Predictions of a model fitted to DFT for possibly hypothetical materials (not calculations):

ML-DFT (r2SCAN) run on VTaRu2 (space group P4/mmm) finished: Q_LSP (−ε′/ε″) at 633 nm = 0.00
ML-r2SCAN+rVV10 run on Ba2IrP (space group R3m) finished: Q_LSP (−ε′/ε″) at 633 nm = 0.10
ML-DFT (r2SCAN) run on Sr3Ni3Ga8 (space group Immm) finished: Q_LSP (−ε′/ε″) at 633 nm = 0.13
ML-DFT (r2SCAN) run on BaCa2Al2CuPd7Ru2 (space group R-3m) finished: Q_LSP (−ε′/ε″) at 633 nm = 0.23